Neural-network predictions

Zr3GaSiNi9Rh (R-3m, #166) | ML-r²SCAN, quasi-harmonic to first order | r²SCAN orientation-averaged coefficient of linear thermal expansion at 300 K: 10.2 10⁻⁶/K